# Properties predicted by machine learning for possibly hypothetical materials

With ML-r2SCAN+rVV10, we obtain for GaInLi2Se4 (space group I-4) a pressure coefficient of the band gap dE_g/dP of 73 meV/GPa. Calculations on IrNi2O5 (space group C2/c) with ML-r2SCAN yield a vibrational free energy at 100 K of 69 meV per atom. With ML-r2SCAN, we obtain for Pt6Rh2Co (space group Fmmm) a predicted band gap with SOC of 0.0 eV. With ML-r2SCAN+rVV10 and r2SCAN, we obtain for Bi2Sr4S (space group I-42d) a C11 of 72 GPa. With ML-r2SCAN shifted to the HSE06 gap, we obtain for YZnAsS (space group R-3m) a predicted blueshift of the absorption onset from the bandgap of 1.00 eV. With ML-r2SCAN with spin–orbit coupling, we obtain for CdAg2GeS4 (space group I-42m) a spin-splitting energy ΔE (CB) of 0 meV. Calculations on In3Ba7 (space group P63mc) with ML-r2SCAN yield a Fermi velocity v_F (rms) of 1.6 ×10⁵ m/s. Calculations on SnW3O8 (space group P63mc) with ML-r2SCAN+U shifted to the HSE06 gap yield an α at 589 nm (direct transitions only) of 0 per μm. With ML-r2SCAN+rVV10 with HSE06 band edges, we obtain for the CaHI(001)/Sb2Te2Se(0001) heterojunction a conduction band offset ΔE_c (positive if lower in Sb2Te2Se) of 1.9 eV. Calculations on Ca vacancy in CaGeN2 (space group I-42d) with ML-HSE06 (remark: further charges may be stable) yield a trap depth E_c − E_t (0/-) of 3.6 eV. With ML-r2SCAN, we obtain for NbCu2LaNi2O8 (space group I4/mcm) a valence-band hole effective mass within the ab plane of 0.9 m₀. Calculations on the (10-1) surface of AgAs(SeO4)2 (space group C2/m) (from the bulk band edges) with ML-HSE06 yield an electron affinity (EA) of 5.1 eV. With ML-r2SCAN, we obtain for Y7Sm2 (space group P-31m) a v_t of 2.1 km s⁻¹. With ML-r2SCAN+rVV10, we obtain for Sc3Ge5Te2Cl7 (space group C2/m) an E_coh of 4.2 eV/atom. With ML-r2SCAN, against HSE06's band edges, we obtain for interstitial iodine in AlBO3 (space group R-3c) a deepest defect transition level, from the nearer of the VBM and CBM of 2.8 eV. With ML-r2SCAN+rVV10, we obtain for the Sr2As7Br(100) surface (space group P21/m) (from the bulk band edges) an electron affinity (EA) of 3.3 eV. With ML-r2SCAN, we obtain for Te4IrO9 (space group Fmmm) a magnetic energy difference ΔE = E_other − E_FM (lowest-energy other order) of -5 meV per magnetic atom. Calculations on Y4Si2C (space group I4/mmm) with ML-r2SCAN yield a C13 of 33 GPa. With ML-r2SCAN, we obtain for Ga4Ti2Ca (space group I4/mmm) a longitudinal wave speed c_L of 5.4 km s⁻¹. With ML-r2SCAN with HSE06 band edges, we obtain for a ZrGe/diamond(111) Schottky contact (remark: this method failed a lab check) a Schottky barrier Φ_p of 1.4 eV. Calculations on NiSiTe3 (space group P1) with ML-r2SCAN+U yield a spontaneous magnetization of 0.01 T. With ML-r2SCAN+rVV10, we obtain for U2CaRb2S7 (space group I4/mmm) a spin-orbit-corrected formation energy per atom of -1.7 eV/atom. With ML-r2SCAN+rVV10 shifted to the HSE06 gap, we obtain for Ga13H18C13Br3Cl3O4 (space group Pm) a n(589 nm) of 2.0. Calculations on NaSbF4 (space group I41md) with ML-r2SCAN yield a predicted band-gap deformation potential dE_g/d ln V of 1.6 eV.